Estimated by a model fitted to DFT

Formula & Theory & Work of separation [J/m²] \\
\hline
hexagonal MoTe2(0001)/Cs2GeF6(111) & surrogate r²SCAN+rVV10 & 0.2 \\